Estimated by a model fitted to DFT

Within estimated r2SCAN+rVV10, the V(110)/MgCO3(10−14) interface (remark: this method failed a lab check: a work of adhesion's change between two substrates) is found to have an interfacial cleavage energy of 0.86 J/m2.
Within estimated r2SCAN+rVV10, Fd-3m ScNi2(111) on P21/c MoO2(10-1) is found to have a work of separation (WoS) of 3.35 J/m2.
a NbSe3(001)/SrCl2(110) stack was studied in estimated r2SCAN+rVV10 (remark: this method failed a lab check: work of separation), where its work of separation (WoS) equals 0.35 J/m2.
a VB2(10-11)/Sc5Ge3(10-10) stack was studied in estimated r2SCAN+rVV10, where its work of separation (WoS) equals 3.6 J/m2.
Within estimated r2SCAN+rVV10, a TaP(001)/CuSe2(010) stack is found to have a work of separation (WoS) of 3.26 J/m2.
Within estimated r2SCAN+rVV10, a MnAs(10-10)/SrMoO4(001) stack (remark: this method failed a lab check: work of separation) is found to have a work of separation (WoS) of 0.55 J/m2.
a CdGeAs2(100)/CaS(100) stack was studied in estimated r2SCAN+rVV10, where its work of separation (WoS) equals 0.63 J/m2.
a CaO(100)/GaAsO4(01-12) stack was studied in estimated r2SCAN+rVV10, where its work of separation (WoS) equals 0.84 J/m2.